Estimates, from a fitted model

For each compound: ML-estimated bulk modulus [GPa]; ML-estimated highest phonon frequency [wavenumbers]; ML-estimated Debye temperature [K]; ML-estimated heat conductivity [W m⁻¹ K⁻¹]; ML-estimated tensile modulus [GPa]
GaLi3H6 | 23.9 1713 515 2.96 51
Ag2MgSiSe4 | 52 426 197 0.399 41.2
FeBrO | 32.6 611 234 6.9 47.4
As2BiP2 (I4/mmm) | 43.4 372 229 3.47 66
NaFe3.2Os0.8Sb12 | 93 262 288 1.54 124
Na6I4O | 20.5 317 186 0.85 27.3
FeB3O6 | 185 1324 842 13.5 277
Au0.4Pd0.6Te2 | 57 178 187 10.2 64
V2Rh | 220 315 402 16.2 206
LiNb0.9Ta0.1O3 | 122 873 522 3.42 164
ScN0.8265B0.0435O0.1 | 202 570 766 23.2 344
Tm0.91Gd0.09O2 | 164 781 396 3.32 179
AlSe | 30.1 445 243 14.3 45.1
TiSiO4 | 173 1041 727 6.1 241
Al2Ti3Se3O12 | 79 892 464 2.39 131
Sr3As2 | 39.4 178 228 1.51 50
SnMo5.4Nb0.6S8 | 82 438 284 1.84 86
ReK3O5 | 33.6 911 249 1.44 40.8
Sr3N2 | 61 426 292 2.41 69
RuCoAl2 | 190 370 561 86 284
Cu2TiO4 | 110 770 451 3.55 139
ordered Ga0.5Al0.5Sb (I4/mcm) | 57 332 283 14.4 76
Ag4CdP4O6Cl | 52 939 251 0.83 54
Cu2AlV (Fm-3m) | 136 310 358 21.5 151